Estimates for ideal, clean interfaces

hexagonal YSi₂ (11-20)/tetragonal BaS₃ (001) interface; estimated r²SCAN+rVV10 (remark: this method failed a lab check: work of separation); work of separation 0.97 J/m²
cubic HoTe (100)/hexagonal TaB₂ (0001) interface; estimated r²SCAN+rVV10; work of separation 2.3 J/m²
La₂SiO₅ (−101)/Hf (0001) interface; estimated r²SCAN+rVV10 (remark: this method failed a lab check: a work of adhesion's change between two substrates); work of separation 1.58 J/m²
tetragonal FePt (100)/orthorhombic Pb₂OClF (010) interface; estimated r²SCAN+rVV10 (remark: this method failed a lab check: work of separation); work of separation 0.8 J/m²
hexagonal NbN (10-10)/hexagonal YCu₅ (0001) interface; estimated r²SCAN+rVV10; work of separation 2.81 J/m²
tetragonal Mo₃B₂ (201)/cubic Mo₃Ge (110) interface; estimated r²SCAN+rVV10; work of separation 4.82 J/m²
cubic PbTiO₃ (100)/orthorhombic CuSbS₂ (001) interface; estimated r²SCAN+rVV10; work of separation 0.59 J/m²
cubic Mo₃Ga (110)/cubic ScNi₂ (110) interface; estimated r²SCAN+rVV10; work of separation 5.72 J/m²
tetragonal NbRu (101)/hexagonal Be (0001) interface; estimated r²SCAN+rVV10; work of separation 4.24 J/m²
tetragonal Bi₂O₂Se (101)/orthorhombic Ag₂BaSnS₄ (001) interface; estimated r²SCAN+rVV10; work of separation 0.38 J/m²
tetragonal Sn (100)/tetragonal InGaAs₂ (100) [zincblende (110)] interface; estimated r²SCAN+rVV10 (remark: this method failed a lab check: work of separation); work of separation 0.84 J/m²
hexagonal TaB₂ (10-11)/orthorhombic YGe (010) interface; estimated r²SCAN+rVV10; work of separation 2.69 J/m²
Sr-terminated SrSnO₃ (010)/Ta (110) interface; estimated r²SCAN+rVV10 (remark: this method failed a lab check: a work of adhesion's change between two substrates); work of separation 1.61 J/m²
Cmcm YGe(010) on Pbca ZnSb(001); estimated r²SCAN+rVV10 (remark: this method failed a lab check: work of separation); work of separation 1.19 J/m²
hexagonal Os (0001)/cubic Cu (110) interface; estimated r²SCAN+rVV10; work of separation 3.84 J/m²
Pnma ZrGe(001) on R-3m PtTe(0001); estimated r²SCAN+rVV10; work of separation 1.37 J/m²
P4/mmm CoPt(100) on P63/mcm Ti5Si3(0001); estimated r²SCAN+rVV10; work of separation 4.86 J/m²
tetragonal MgSb₂O₆ (100)/tetragonal Ba₂ZnN₂ (001) interface; estimated r²SCAN+rVV10; work of separation 1.21 J/m²
tetragonal Zr₅Te₄ (110)/monoclinic Bi₂Ti₄O₁₁ (100) interface; estimated r²SCAN+rVV10 (remark: this method failed a lab check: work of separation); work of separation 0.7 J/m²
monoclinic TaTe₂ (20-1)/hexagonal Ru₇B₃ (0001) interface; estimated r²SCAN+rVV10; work of separation 2.41 J/m²
cubic ScPd₃ (111)/orthorhombic LaBO₃ (011) interface; estimated r²SCAN+rVV10 (remark: this method failed a lab check: work of separation); work of separation 1.45 J/m²
P21/m HfSe3(001) on P63/mmc BN(0001); estimated r²SCAN+rVV10; work of separation 0.29 J/m²
HfC (001)/Ni (001) interface; estimated r²SCAN+rVV10 (remark: this method has passed no lab check, and failed one on pairs that react); work of separation 3.25 J/m²
hexagonal MoP (10-10)/hexagonal WS₂ (0001) interface; estimated r²SCAN+rVV10 (remark: this method failed a lab check: work of separation); work of separation 0.32 J/m²
tetragonal NbAs (001)/tetragonal Nb₅Ge₃ (110) interface; estimated r²SCAN+rVV10; work of separation 4.48 J/m²
P63/mmc Zr2InN(0001) on I-42d CuGaSe2(101); estimated r²SCAN+rVV10 (remark: this method failed a lab check: work of separation); work of separation 2.83 J/m²
P63/mmc Ru2B3(10-12) on P21/c Bi2O3(010); estimated r²SCAN+rVV10 (remark: this method failed a lab check: work of separation); work of separation 1.46 J/m²
tetragonal CrO₂ (101)/trigonal Nd₂O₂Se (0001) interface; estimated r²SCAN+rVV10 (remark: this method failed a lab check: work of separation); work of separation 1.68 J/m²
cubic HfRu (110)/cubic Sc₃InN (110) interface; estimated r²SCAN+rVV10; work of separation 2.72 J/m²
tetragonal Fe₂B (101)/cubic CsPbBr₃ (110) interface; estimated r²SCAN+rVV10 (remark: this method failed a lab check: work of separation); work of separation 0.65 J/m²
orthorhombic CaSnO₃ (010)/cubic KMgH₃ (110) interface; estimated r²SCAN+rVV10; work of separation 1.59 J/m²
cubic VIr₃ (111)/cubic Nb (111) interface; estimated r²SCAN+rVV10; work of separation 4.64 J/m²